# Properties predicted by machine learning for possibly hypothetical materials

Er2Ru2S7 (Fd-3m) was studied in ML-DFT (r2SCAN), where its vibrational contribution to the free energy at 100 K equals 38 meV/atom.